Y13Ge3MoN11 (P1, #1) was studied in ML-DFT-PBEsol, where its room-temperature resistivity equals 84 uOhm cm. Within ML-PBEsol + spin-orbit coupling, CaHfPt2 (P4/mmm, #123) is found to have a room-temperature resistivity of 16 uOhm cm. Within ML-DFT-r2SCAN, ZrNbSi2 (Pbam, #55) is found to have a room-temperature resistivity of 58 uOhm cm. Within ML-DFT-r2SCAN, Ag3ZnGa (P21/m, #11) is found to have a room-temperature resistivity of 9 uOhm cm. Hf2NbSi2Ni2Ru2 (I4/mmm) was studied in ML-DFT-r2SCAN, where its room-temperature resistivity equals 49 uOhm cm. Gd6ZnSi24Ru7 (Cm, #8) was studied in ML-DFT-r2SCAN, where its room-temperature resistivity equals 81 uOhm cm. Within ML-DFT-r2SCAN, YCu4F8 (I4/mmm, #139) is found to have a room-temperature resistivity of 134 uOhm cm. Sc2Al2C3 (P-3m1, #164) was studied in ML-DFT-r2SCAN, where its room-temperature resistivity equals 45 uOhm cm. Ni2SnTe2 (P63/mmc, #194) was studied in ML-DFT-r2SCAN, where its room-temperature resistivity equals 27 uOhm cm. Within ML-DFT-r2SCAN, Fe5Si (Cmmm) is found to have a room-temperature resistivity of 23 uOhm cm. DyGaGe2Ir2Au2 (I4/mmm) was studied in ML-DFT-r2SCAN, where its room-temperature resistivity equals 34 uOhm cm. Within ML-DFT-r2SCAN, Sm2ZnS (R-3m, #166) is found to have a room-temperature resistivity of 69 uOhm cm. Sc2TiNi2Ru5 (C2) was studied in ML-DFT-r2SCAN, where its room-temperature resistivity equals 49 uOhm cm. Within ML-DFT-r2SCAN, CaPtAl (Pnma, #62) is found to have a room-temperature resistivity of 19 uOhm cm. Within ML-PBEsol + spin-orbit coupling, K6Ba6Sb11Pd14 (R-3m) is found to have a room-temperature resistivity of 71 uOhm cm. Ta2Ni3Si Laves phase was studied in ML-PBEsol + spin-orbit coupling, where its room-temperature resistivity equals 57 uOhm cm. Within ML-DFT-r2SCAN, BaIrP (P213, #198) is found to have a room-temperature resistivity of 59 uOhm cm. Within ML-DFT-r2SCAN, Ti5CdCuBi3 (P-3m1, #164) is found to have a room-temperature resistivity of 86 uOhm cm. La3NiZn (C2/m, #12) was studied in ML-DFT-r2SCAN, where its room-temperature resistivity equals 190 uOhm cm. ZrZnCoSi (P4mm, #99) was studied in ML-PBEsol + spin-orbit coupling, where its room-temperature resistivity equals 31 uOhm cm. Within ML-DFT-r2SCAN, Na2RhH2 (P2221, #17) is found to have a room-temperature resistivity of 18 uOhm cm. PSb2 (Pa-3, #205) was studied in ML-PBEsol + spin-orbit coupling, where its room-temperature resistivity equals 35 uOhm cm. Within ML-DFT-PBEsol, MnPd7 (Fm-3m) is found to have a room-temperature resistivity of 8 uOhm cm. La2MnRh3Be12 (P6/mmm, #191) was studied in ML-DFT-r2SCAN, where its room-temperature resistivity equals 29 uOhm cm.